Machine-learning estimates, not calculations

- In (101) on rock salt-structured TiC (001): ML-estimated r²SCAN+rVV10 (remark: this method has passed no lab check, and failed one on pairs that react) work of separation 1.45 J m⁻²
- hexagonal Co (0001)/hexagonal MgTe (10-10) interface: ML-estimated r²SCAN+rVV10 (remark: this method failed a lab check: work of separation) work of separation 1.12 J m⁻²
- CuPd (110) on wurtzite-structured GaN (11−20): ML-estimated r²SCAN+rVV10 (remark: this method failed its lab check) work of separation 2.02 J m⁻²
- cubic Fe3Si (100)/orthorhombic BaCu4S3 (010) interface: ML-estimated r²SCAN+rVV10 (remark: this method failed a lab check: work of separation) work of separation 1.67 J m⁻²
- cubic LiGa (100)/hexagonal Tc (0001) interface: ML-estimated r²SCAN+rVV10 work of separation 2.77 J m⁻²
- tetragonal Pd4Se (110)/orthorhombic Ag5SbS4 (110) interface: ML-estimated r²SCAN+rVV10 (remark: this method failed a lab check: work of separation) work of separation 2.03 J m⁻²
- P63/mmc NiSb(10-10) on P63/mmc Co(10-10): ML-estimated r²SCAN+rVV10 work of separation 2.76 J m⁻²
- Ni(111) on RhSi(110) (FeSi structure): ML-estimated r²SCAN+rVV10 (remark: this method has passed no lab check, and failed one on pairs that react) work of separation 3.68 J m⁻²
- tetragonal WSi2 (001)/cubic AgI (100) interface: ML-estimated r²SCAN+rVV10 (remark: this method failed a lab check: work of separation) work of separation 0.87 J m⁻²
- tetragonal W2B (001)/tetragonal SrO2 (001) interface: ML-estimated r²SCAN+rVV10 (remark: this method failed a lab check: work of separation) work of separation 5.64 J m⁻²
- cubic NaH (100)/monoclinic LaNbO4 (110) interface: ML-estimated r²SCAN+rVV10 work of separation 0.72 J m⁻²
- Ia-3 Pr2O3(110) on P-4m2 InGaP2(112) [zincblende (110)]: ML-estimated r²SCAN+rVV10 work of separation 1.45 J m⁻²
- cubic Li2O (111)/SiC (111)B (F-43m) interface: ML-estimated r²SCAN+rVV10 work of separation 2.2 J m⁻²
- tetragonal Ba3SiO5 (001)/cubic MgS (100) interface: ML-estimated r²SCAN+rVV10 work of separation 0.72 J m⁻²
- cubic TiTc (110)/tetragonal CuAlTe2 (110) interface: ML-estimated r²SCAN+rVV10 (remark: this method failed a lab check: work of separation) work of separation 2.15 J m⁻²
- orthorhombic BaNb2O6 (001)/cubic ZnGa2O4 (100) interface: ML-estimated r²SCAN+rVV10 work of separation 1.84 J m⁻²